Estimated by a model fitted to DFT

compound; theory; remark; work of separation [J m-2]
YNbO4 (010) [C2/c] on a Bi2Te3 (0001) [R-3m] substrate; surrogate r²SCAN+rVV10; -; 0.26
I4/mcm CuAl2(211) on Pm-3m YMg(100); surrogate r²SCAN+rVV10; -; 2.72
TaIr3 (100) [Pm-3m] on a CuAu3 (110) [Pm-3m] substrate; surrogate r²SCAN+rVV10; -; 4.16
P21/c Co2Al9(001) on P63/mmc CuS(0001); surrogate r²SCAN+rVV10; -; 1.9
LaBi (100) [Fm-3m] on a TaN (100) [Fm-3m] substrate; surrogate r²SCAN+rVV10; -; 1.23
Cmcm HfGe2(010) on Pm-3n W(110); surrogate r²SCAN+rVV10; -; 4.29
TiW (111) [Fd-3m] [bcc (111)] on an Au (111) [Fm-3m] substrate; surrogate r²SCAN+rVV10; -; 3.94
Na (110) [Im-3m] on a Tb (10-10) [P63/mmc] substrate; surrogate r²SCAN+rVV10; -; 0.84
CdSe (11-20) [P63mc] on a Li3N (10-10) [P6/mmm] substrate; surrogate r²SCAN+rVV10; -; 0.65
LuMg (100) [Pm-3m] on a Sr3As4 (110) [Fdd2] substrate; surrogate r²SCAN+rVV10; this method failed a lab check: work of separation; 2.7
Ca (110) [Fm-3m] on a WSi2 (110) [I4/mmm] substrate; surrogate r²SCAN+rVV10; -; 2.02
YMg (110) [Pm-3m] on a ScB2 (10-11) [P6/mmm] substrate; surrogate r²SCAN+rVV10; -; 2.41
Hf5Al3N (10-10) [P63/mcm] on a HoAuSn (110) [F-43m] substrate; surrogate r²SCAN+rVV10; this method failed a lab check: work of separation; 2.68
PbTiO3 (110) [Pm-3m] on a MgAl2C2 (10-11) [P-3m1] substrate; surrogate r²SCAN+rVV10; -; 1.8
Ni (111) [Fm-3m] on a CaCN2 (01-12) [R-3m] substrate; surrogate r²SCAN+rVV10; this method failed a lab check: work of separation; 0.95
Ta4AlC3 (0001) [P63/mmc] on a ZrRu (111) [Pm-3m] substrate; surrogate r²SCAN+rVV10; -; 4.62
Lu2Ti2O7 (100) [Fd-3m] on a SrSe (100) [Fm-3m] substrate; surrogate r²SCAN+rVV10; -; 0.5
Nb2C (100) [Pnma] on a FeCo (110) [Pm-3m] substrate; surrogate r²SCAN+rVV10; -; 3.3
La (111)/ZrN (110) (rock salt type); surrogate r²SCAN+rVV10; this method has passed no lab check, and failed one on pairs that react; 2.94
TmIn3 (110) [Pm-3m] on a Zr5Si3 (10-10) [P63/mcm] substrate; surrogate r²SCAN+rVV10; -; 2.83
Ti9Se2 (010) [Pbam] on a TaS3 (10-2) [P21/m] substrate; surrogate r²SCAN+rVV10; -; 1.96
FeAl3Si2 (100) [Pbcn] on a Cu2ZnSiS4 (110) [Pmn21] substrate; surrogate r²SCAN+rVV10; this method failed a lab check: work of separation; 0.87
Rb2S (111) [Fm-3m] on a Ge4As2Te7 (0001) [R-3m] substrate; surrogate r²SCAN+rVV10; -; 0.21
Co (0001) [P63/mmc] on an IrO2 (110) [P42/mnm] substrate; surrogate r²SCAN+rVV10; -; 2.72
Ce (111)/ZnGa2O4 (001) (spinel type); surrogate r²SCAN+rVV10; this method failed a lab check: a work of adhesion's change between two substrates; 2.05
Ti (0001)/Si-terminated CoSi (111) (FeSi type); surrogate r²SCAN+rVV10; this method has passed no lab check, and failed one on pairs that react; 4.83
SnO (001) [P4/nmm] on a RbLuS2 (10-11) [R-3m] substrate; surrogate r²SCAN+rVV10; -; 0.2
P-6m2 TaN(10-10) on Im-3m W(110); surrogate r²SCAN+rVV10; -; 3.46
CuAu3 (110) [Pm-3m] on a LaCuOSe (100) [P4/nmm] substrate; surrogate r²SCAN+rVV10; this method failed a lab check: work of separation; 1.29
HfO2 (010) [Pbca] on a Sb2Te2Se (0001) [R-3m] substrate; surrogate r²SCAN+rVV10; -; 0.39
PdSb2 (100) [Pa-3] on a VB2 (10-12) [P6/mmm] substrate; surrogate r²SCAN+rVV10; -; 2.37
KMgF3 (100) [Pm-3m] on a ZnGa2Te4 (100) [I-4] substrate; surrogate r²SCAN+rVV10; -; 0.18